Machine-learning estimates, not calculations

rutile TiO2 [P42/mnm], Br on O's site next to Y on Ti's site; ML-HSE06; binding energy of the pair in charge state +4: 0.34 eV
Hf0.5Zr0.5O2 in hafnia's polar orthorhombic form, with Hf and Zr in alternate (001) planes, Na on the Zr sublattice immediately neighbouring substitutional La on the Zr site; ML-HSE06; energy lowering upon pairing, La_Zr(-1) + Na_Zr(-3) → La_Zr–Na_Zr(-4): -0.31 eV
rhombohedral perovskite LaAlO3, silver substituting for aluminum next to substitutional silicon on the lanthanum sublattice; surrogate HSE06; pair binding energy for a Fermi level at the valence band's top: 0.53 eV
zinc-blende ZnSe, Ni_i defect as a nearest neighbour of Cu at an interstitial site; ML-HSE06; binding energy (positive if they attract) (Fermi level at mid-gap): 0.25 eV
rutile GeO2, extra C atom between lattice sites paired with Mg occupying one Ge site at nearest-neighbour distance; ML-predicted HSE06; pair binding energy at total charge +2: 4.54 eV
alpha-Al2O3 [R-3c], C-on-O substitution paired with interstitial O at nearest-neighbour distance; ML-estimated HSE06; energy lowering upon pairing, C_O(-2) + O_i(-2) → C_O–O_i(-4): -0.45 eV
silicon, nearest-neighbor pair of a K_i interstitial and germanium in place of one silicon atom; surrogate HSE06; energy gain upon Ge_Si(0) + K_i(+1) → Ge_Si–K_i(+1): 0.05 eV
2H-WS2, nearest-neighbour configuration of La on the W sublattice and Nb occupying one W site; ML-HSE06; binding energy (positive if they attract) (La_W(+1) + Nb_W(-1) → La_W–Nb_W(0)): 0.67 eV
2H-MoS2 [P63/mmc], F_S-Na_i complex; ML-HSE06; binding energy (positive if they attract) (F_S(0) + Na_i(+1) → F_S–Na_i(+1)): 0.1 eV
β-Ga2O3, complex of a Cd_Ga substitution and a Mn_i interstitial; ML-predicted HSE06; binding energy for Cd_Ga(-1) + Mn_i(+1) → Cd_Ga–Mn_i(0): 0.68 eV
monoclinic HfO2, nearest-neighbor pair of a Mn atom at an interstitial site and a V_Hf vacancy; ML-estimated HSE06; pair binding energy at total charge +2: 4.97 eV
monoclinic ZrO2, antimony at a zirconium site beside barium on the zirconium site; ML-predicted HSE06; binding energy associated with Ba_Zr(+1) + Sb_Zr(+1) → Ba_Zr–Sb_Zr(+2): 0.34 eV
wurtzite GaN, substitutional Sc on the Ga site as a nearest neighbour of a single Cl atom replacing N; estimated HSE06; fixed-charge binding energy (q = 0): 0.26 eV
w-AlN, Be_Al-Se_N pair; ML-HSE06; binding energy for Be_Al(-1) + Se_N(+1) → Be_Al–Se_N(0): 1.51 eV
α-quartz SiO2, Ca on Si's site next to interstitial Li; ML-estimated HSE06; binding energy with pair and constituents neutral: 7.06 eV
rock-salt MgO, Al on Mg's site next to Nb on Mg's site; ML-HSE06; binding energy of the neutral pair: 0.39 eV